Surrogate-model predictions

According to surrogate r2SCAN+rVV10, Be (0001) on Al-terminated V2AlC (0001) (remark: this method has passed no lab check, and failed one on pairs that react) has a work of separation of 2.58 J/m².